# Output of a DFT surrogate for real and hypothetical materials (not calculations)

formula	space group	case	theory	remark	result
KNbO₃/LaAlₓSc₁₋ₓO₃ (x = 0.25) heterojunction, (001) orientation, at the in-plane lattice constant of K₀.₅Ag₀.₅TaO₃	-	-	an ML model of a dielectric-dependent hybrid with spin–orbit coupling	this method failed a lab check	hole barrier from the first layer into the second 0.04 eV
NbSiB glass (atomic ratio Nb:Si:B = 37:39:24, 2.040 g/cm3)	-	-	ML-r2SCAN+rVV10	a learned potential made the glass	formation energy -0.10 eV/atom
trigonal Mg₄O₉V₂	P3̄c1, #165	-	ML-r2SCAN, quasi-harmonic to first order	-	mean linear thermal expansion at 300 K by r2SCAN 10.2 10⁻⁶/K
monoclinic Co₂O₆PbTe	C2/c, #15	-	ML-r2SCAN meta-GGA	without LO-TO splitting	highest zone-center phonon 722 cm⁻¹
monoclinic Cu₂HfMnTe₄	C2/c, #15	-	ML-r2SCAN+rVV10	-	predicted band gap 0.47 eV
NiRh2Al4	R-3m	-	ML-r2SCAN meta-GGA	-	shear modulus 80 GPa
tetragonal MoSb₄Si₄ (110) surface	I4/m, #87	-	ML-r2SCAN meta-GGA	-	surface energy 0.38 J/m²
hexagonal LaNb₃O₉	P6₃/m, #176	niobium vacancy migration, ion charge: 2, path: the easiest	ML-r2SCAN on a learned potential's paths	-	migration barrier 1.90 eV